Estimated by a model fitted to DFT

ML-r²SCAN+rVV10 gives the CuPd (110)/matlockite-type LaOBr (001) interface (remark: this method failed a lab check: a work of adhesion's change between two substrates) an ideal work of separation (W_sep) of 0.6 J/m².
ML-r²SCAN+rVV10 gives YZn (100) [Pm3̄m]/Ta₂Ni (211) [I4/mcm] a separation work of 3.6 J/m².
ML-r²SCAN+rVV10 gives the Ru (0001)/ruthenium diboride-type RuB₂ (110) interface (remark: this method has passed no lab check, and failed one on pairs that react) an ideal work of separation (W_sep) of 4.6 J/m².
ML-r²SCAN+rVV10 predicts that CoPt (001) [P4/mmm]/ZrRh₃ (110) [Pm3̄m] has a separation work of 4.5 J/m².
ML-r²SCAN+rVV10 predicts that P-62m TaN(10-10) on P63mc ZnO(11-20) (remark: this method failed a lab check: work of separation) has a separation work of 2.6 J/m².
ML-r²SCAN+rVV10 predicts that In (110) [I4/mmm]/CdSe (112̄0) [P6₃mc] (remark: this method failed a lab check: work of separation) has a separation work of 0.5 J/m².
ML-r²SCAN+rVV10 gives NbB₂ (101̄1) [P6/mmm]/HoRh (111) [Pm3̄m] a separation work of 3.4 J/m².
ML-r²SCAN+rVV10 predicts that R-3m PtCoO2(01-12) on R-3m LiPb(01-12) has a separation work of 2 J/m².
ML-r²SCAN+rVV10 predicts that HfRu (111) [Pm3̄m]/TaSi₂ (0001) [P6₄22] has a separation work of 5.1 J/m².
ML-r²SCAN+rVV10 predicts that Bi₁₂GeO₂₀ (110) [I23]/LiF (100) [Fm3̄m] has a separation work of 0.3 J/m².
ML-r²SCAN+rVV10 predicts that SbI₃ (0001) [R3̄]/Nd₂O₃ (0001) [P3̄m1] has a separation work of 0.3 J/m².
ML-r²SCAN+rVV10 gives RbPrSe₂ (0001) [R3̄m]/Dy₂O₂Te (101) [I4/mmm] a separation work of 0.4 J/m².
ML-r²SCAN+rVV10 predicts that P42/mnm MoO2(100) on P4/nmm ThOSe(001) (remark: this method failed a lab check: work of separation) has a separation work of 0.3 J/m².
ML-r²SCAN+rVV10 gives ThRh₃ (100) [Pm3̄m]/CuAlO₂ (011̄2) [R3̄m] (remark: this method failed a lab check: work of separation) a separation work of 1.6 J/m².
ML-r²SCAN+rVV10 gives Im-3m Nb(111) on Fm-3m Mg2Sn(111) (remark: this method failed a lab check: work of separation) a separation work of 2.9 J/m².
ML-r²SCAN+rVV10 predicts that P4/mbm Ta3B2(110) on Cmcm YBO3(100) (remark: this method failed a lab check: work of separation) has a separation work of 1.8 J/m².
ML-r²SCAN+rVV10 predicts that LaGa₂ (101̄1) [P6/mmm]/MgAg (111) [Pm3̄m] has a separation work of 1.9 J/m².
ML-r²SCAN+rVV10 gives NbN (101̄1) [P6̄m2]/MnTe (101̄2) [P6₃/mmc] (remark: this method failed a lab check: work of separation) a separation work of 2 J/m².
ML-r²SCAN+rVV10 predicts that the Ce (111)/orthorhombic perovskite-type LaScO₃ (001) interface (remark: this method failed a lab check: a work of adhesion's change between two substrates) has an ideal work of separation (W_sep) of 1.7 J/m².
ML-r²SCAN+rVV10 predicts that FeNi₃ (111) [Pm3̄m]/TbZn (100) [Pm3̄m] has a separation work of 3.8 J/m².
ML-r²SCAN+rVV10 predicts that LiTl (100) [Pm3̄m]/MgB₂ (101̄1) [P6/mmm] has a separation work of 1.5 J/m².
ML-r²SCAN+rVV10 gives CaMoO₄ (001) [I4₁/a]/K₂PdCl₄ (001) [P4/mmm] a separation work of 0.2 J/m².
ML-r²SCAN+rVV10 predicts that VB₂ (101̄2) [P6/mmm]/TiRe (110) [Pm3̄m] has a separation work of 5 J/m².
ML-r²SCAN+rVV10 gives the Nb (110)/Ca-terminated orthorhombic perovskite-type CaTiO₃ (010) interface (remark: this method failed a lab check: a work of adhesion's change between two substrates) an ideal work of separation (W_sep) of 1.4 J/m².